Wherever a method is named below, the value is a machine-learned estimate of what it would give, not a calculation or measurement. Some random noise has been added.

Question: For the Ir(111)/HfO2(111) (baddeleyite structure) stack with 6.2 atoms/nm² of Al between the layers (remark: not checked against measurements), what is the relaxed work of separation (cost per unit area of detaching the film, with the impurity on the more favourable face) in ML-predicted r2SCAN? Answer: 1.5 J/m2.
Next is an extra H atom between lattice sites and substitutional Ni on the Ge site on neighbouring sites in Ge (Fd-3m), where ML-predicted HSE06 puts the binding energy (energy released when two neutral defects form a neutral pair) at 1.75 eV.
With the ML-predicted HSE06 functional, the binding energy (separated minus paired, all defects neutral) for the nearest-neighbour pair of the Pt interstitial and H at an interstitial site in SiGe, ordered as zinc blende (the real alloy is random) works out to 2.0 eV.
For a system consisting of the defect in silicon made by adding an extra B atom between lattice sites to the vacancy-centred N4V cluster, the ML-predicted HSE06 neutral-interstitial binding energy is 3.47 eV.
